compound	symmetry	case	theory	remark	result
CaY$_{2}$MnS	P4/mmm	-	ML-r2SCAN+rVV10	-	plasma energy 2.60 eV
junction between SiGe (Ge fraction 0.78125) and SiGe (Ge fraction 0.375) on Si(001)	-	-	ML-HSE06+SOC	this method failed a lab check	valence band offset (Si$_{0.21875}$Ge$_{0.78125}$ relative to Si$_{0.625}$Ge$_{0.375}$) 0.43 eV
Ti$_{2}$O$_{3}$(11-20) grown on CaF$_{2}$(110)	-	-	ML-r2SCAN+rVV10	this method failed a lab check	ideal work of separation 1.10 J/m²
Ac2YTe3	P-3m1	-	ML-r²SCAN	-	bulk modulus B 56 GPa
amorphous Si50La46Sc4 oxide	-	-	an ML model of a learned potential	-	mass density (ρ) 4.44 g cm⁻³
cubic InAs(110)/orthorhombic Ag2BaSnSe4(010) heterojunction	-	-	ML-r2SCAN+rVV10 with HSE06 band edges	-	valence band offset (InAs relative to Ag$_{2}$BaSnSe$_{4}$) -0.45 eV
Na$_{3}$Cr$_{3}$TiS$_{8}$	R-3m	(10-17)-oriented surface, from the bulk band edges	ML-HSE	-	ionisation energy 5.70 eV
Si channel with an amorphous Y$_{0.7}$Al$_{0.3}$O$_{1.09}$N$_{0.27}$ dielectric	-	-	ML-r2SCAN with hybrid band edges	a learned potential made the glass; this method failed a lab check	CBO (Y$_{0.7}$Al$_{0.3}$O$_{1.09}$N$_{0.27}$ minus Si) 1.48 eV
Ta$_{7}$CuC$_{8}$	Fm-3m	(110)-oriented surface	ML-r²SCAN	-	vacuum work function 3.89 eV
CsTl$_{3}$(SeO$_{3}$)$_{2}$	P-3	arsenic substituting for oxygen	ML-HSE	further charges may be stable	(0/-) CTL above the VBM 2.00 eV
UTi$_{4}$IBr$_{3}$N$_{6}$	P3	carbon substituting for nitrogen	ML-HSE	further charges may be stable	(0/-) CTL above the VBM 0.38 eV
BaMo3O10	P21/c	Ta on Mo's site, in the growth that favours it most	ML-r2SCAN with HSE06 band edges	further charges may be stable	formation energy ΔE$_{f}$ with the Fermi level at the center of the bandgap 1.74 eV
CaGa$_{3}$LaO$_{7}$	P2$_{1}$/c	-	ML-HSE	-	estimated VBM–CBM gap 5.02 eV
Ba$_{3}$Au$_{2}$I$_{3}$	P-62m	(20-21)-oriented surface	ML-RPBE	-	ΔE_N (RPBE) 0.72 eV
Ba$_{2}$Pt$_{3}$CuSb$_{4}$	P-4m2	-	ML-r²SCAN	-	plasma energy 3.92 eV
AgHg2AlSe4	I-42m	(001) surface	ML-r2SCAN+rVV10	-	ionisation energy 5.63 eV